Rough figures, taken from calculations and perturbed at random

At the approximate HSE06 level, silicon at a hafnium site beside an In_Hf substitution in monoclinic HfO2 (remark: some electrons of In_Hf–Si_Hf(-3) may be the host's own; some electrons of Si_Hf(-2) may be the host's own) shows a binding energy (positive if they attract) (In_Hf(-1) + Si_Hf(-2) → In_Hf–Si_Hf(-3)) of -0.28 eV.

At the approximate HSE06 level, the Au_Si-Ge_Si complex in diamond cubic Si shows an energy gain upon Au_Si(0) + Ge_Si(0) → Au_Si–Ge_Si(0) of -0.12 eV.

According to approximate HSE06, the Cl_O-Zr_Ga complex in β-Ga2O3 has a neutral binding energy of -1.27 eV.

At the approximate HSE06 level, Li on Ga's site next to interstitial Li in wurtzite GaN shows a binding energy in the neutral charge state of 3.39 eV.

At the approximate HSE06 level, the C_O-N_O complex in alpha-Al2O3 (R-3c) (remark: the host may rearrange around C_O–N_O(+3)) shows an energy released by the reaction C_O(+3) + N_O(0) → C_O–N_O(+3) of 3.69 eV.